| Crystal | Space group | Case | Method | Remark | Result |
|---|---|---|---|---|---|
| LaYCoAlO6 | P21 | - | ML-DFT-r2SCAN | without LO-TO splitting | top zone-centre optical mode 745 cm^-1 |
| LaMg | Pm-3m | (321) surface | ML-r2SCAN+rVV10 | - | work function Φ 2.96 eV |
| In$_{0.1875}$Ga$_{0.8125}$As$_{0.3125}$Sb$_{0.6875}$/Mg$_{0.75}$Hg$_{0.25}$Se heterostructure on InP(001) | - | - | ML-HSE06 + SOC | this method failed a lab check | conduction band offset E$_{c}$(Hg$_{0.25}$Mg$_{0.75}$Se) − E$_{c}$(In$_{0.1875}$Ga$_{0.8125}$As$_{0.3125}$Sb$_{0.6875}$) -0.13 eV |
| a-Mg$_{0.41}$Si$_{0.38}$La$_{0.21}$O$_{1.36}$N$_{0.09}$ | - | - | ML-DFT-r2SCAN | a learned potential made the glass | formation energy per atom -3.01 eV/atom |
| WN | P6$_{3}$/mmc, No. 194 | migration of the N vacancy, path: the easiest | ML-r2SCAN on a learned potential's paths | - | migration energy barrier 2.03 eV |
| 1L-SnSe$_{2}$ in contact with Sn(101) | - | - | ML-r2SCAN+rVV10 with HSE06 band edges | this method failed a lab check | barrier height Φ$_{Bn}$ 0.05 eV |
| CaAl$_{2}$As$_{2}$ | P6$_{3}$/mmc, No. 194 | - | ML-DFT-HSE06 | - | predicted band-gap energy 0.69 eV |
| film of cubic Si(100) on cubic MnS(100) | - | - | ML-r2SCAN+rVV10 with HSE06 band edges | - | valence band offset E$_{v}$(Si) − E$_{v}$(MnS) 1.07 eV |
| a-(ZnO)$_{0.516}$(GeO$_{2}$)$_{0.242}$(SrO)$_{0.189}$(In$_{2}$O$_{3}$)$_{0.053}$ | - | - | ML-r2SCAN+rVV10 | a learned potential made the glass | formation energy per atom -1.94 eV/atom |
| body-centered cubic Ta | - | dilute Cr dopant | ML-DFT-r2SCAN | - | enthalpy of solution from the pure element 0.47 eV |
| a-Mg$_{0.53}$Sc$_{0.47}$O$_{0.63}$N$_{0.4}$ | - | - | ML-r2SCAN+rVV10 | a learned potential made the glass | volumetric mass density 3.33 g cm⁻³ |
| cubic LaAlO$_{3}$(110) contacted by fluorite-type PtIn$_{2}$(111) | - | - | ML-r2SCAN+rVV10 with HSE06 band edges | this method failed a lab check | barrier height Φ$_{Bn}$ 1.09 eV |
| face-centered cubic Au | - | dilute Pd dopant | ML-DFT-r2SCAN | - | enthalpy of solution from the pure element -0.25 eV |
| a-As$_{19}$Sb$_{19}$Se$_{62}$ (at.%) | - | - | ML-r2SCAN+D3 | a learned potential made the glass | predicted E$_{g}$ (without band tails) 1.48 eV |
| GaSbTe$_{5}$AsP | P1, No. 1 | (001) facet | ML-rev-vdW-DF2 | - | work function Φ 4.82 eV |
| amorphous Si63La26Mg11 oxide | - | - | ML-r2SCAN+rVV10 | a learned potential made the glass | volumetric mass density 3.68 g cm⁻³ |
| RhTaWO$_{6}$ | P321, No. 150 | - | ML-r2SCAN+U | - | predicted band-gap energy 1.00 eV |
| GaAs/Al$_{0.5}$Ga$_{0.5}$As$_{0.6875}$P$_{0.3125}$ heterostructure on InP(110) | - | - | ML-HSE06 + SOC | this method failed a lab check | valence band offset E$_{v}$(GaAs) − E$_{v}$(Al$_{0.5}$Ga$_{0.5}$As$_{0.6875}$P$_{0.3125}$) 0.33 eV |
| VTe$_{2}$PO$_{7}$ | P1, No. 1 | - | ML-DFT-r2SCAN | without LO-TO splitting | top zone-centre optical mode 1065 cm^-1 |
| CsNaO | I4/mmm | (101) surface, from the bulk band edges | ML-DFT-HSE06 | - | E$_{vac}$ − E$_{VBM}$ 2.48 eV |
| LaGa$_{2}$Al$_{3}$ | C2/m, No. 12 | - | ML-DFT-r2SCAN | - | rigidity modulus 33.9 GPa |
| LaSi$_{2}$N$_{3}$F$_{2}$ | R32, No. 155 | - | ML-DD-RSH-CAM with spin-orbit coupling | - | predicted band-gap energy 5.57 eV |
| amorphous Nb64La36 oxide | - | - | ML-r2SCAN+rVV10 | a learned potential made the glass | volumetric mass density 5.22 g cm⁻³ |
| VPt3 on AlGaN2(10-10) | - | - | ML-r2SCAN with HSE06 band edges | this method failed a lab check | barrier height Φ$_{Bn}$ 1.85 eV |
| ZnGaSbSe | R3m, No. 160 | vanadium-for-Ga substitution | ML-DFT-HSE06 | further charges may be stable | charge-state transition level (0/1+) referenced to the VBM 0.01 eV |
| Y$_{2}$GaSn$_{2}$ | C2/m, No. 12 | - | ML-DFT-r2SCAN | - | Drude plasma frequency 2.26 eV |
| CaMgMnF$_{6}$ | P$\bar{3}$1c, No. 163 | (20$\bar{2}$1) facet, from the bulk band edges | ML-DFT-HSE06 | - | E$_{vac}$ − E$_{VBM}$ 7.42 eV |
| a-(P$_{2}$O$_{5}$)$_{0.418}$(TiO$_{2}$)$_{0.284}$(SiO$_{2}$)$_{0.227}$(ZnO)$_{0.071}$ | - | - | ML-r2SCAN+rVV10 | a learned potential made the glass | volumetric mass density 2.79 g cm⁻³ |
| a-(SiO$_{2}$)$_{0.535}$(BaO)$_{0.396}$(B$_{2}$O$_{3}$)$_{0.07}$ | - | - | ML-r2SCAN with HSE06's shift | a learned potential made the glass; this method failed a lab check | predicted optical band gap (Tauc) 6.13 eV |
| a-Ga$_{7}$Ge$_{31}$Te$_{62}$ (at.%) | - | - | ML-r2SCAN+D3 | a learned potential made the glass | predicted E$_{g}$ (without band tails) 0.93 eV |
| 1L-PdS$_{2}$ in contact with CoSi$_{2}$(111) | - | - | ML-r2SCAN+rVV10 with HSE06 band edges | this method failed a lab check | barrier height Φ$_{Bn}$ 0.76 eV |
| a-(ZrO$_{2}$)$_{0.758}$(SrO)$_{0.189}$(La$_{2}$O$_{3}$)$_{0.053}$ | - | - | ML-r2SCAN+rVV10 | a learned potential made the glass | volumetric mass density 5.32 g cm⁻³ |